Estimated by a model fitted to DFT

diamond cubic Si, W substitutional neighboring interstitial Fe; ML-HSE (remark: shallow levels aren't counted); ε(+/0) − Ev: 0.84 eV
wurtzite GaN, Cl at the N position neighboring interstitial N; ML-predicted HSE (remark: shallow levels aren't counted); ε(3+/+) − Ev: 0.26 eV